* Pb<sub>15</sub>WS<sub>48</sub>(210) slab (P1): ML-r2SCAN surface energy per unit area 0.13 J/m²
* CsCrP<sub>2</sub>S<sub>7</sub> (C2): ML-r2SCAN r2SCAN electronic dielectric constant 4.63
* NaAgZn<sub>2</sub>Lu<sub>2</sub>Si<sub>2</sub>O<sub>8</sub>F<sub>4</sub>(100) slab (P2<sub>1</sub>): ML-r2SCAN surface energy per unit area 0.78 J/m²
* Sc<sub>2</sub>NiS<sub>4</sub> (Pca2<sub>1</sub>): ML-HSE06 predicted bandgap 1.65 eV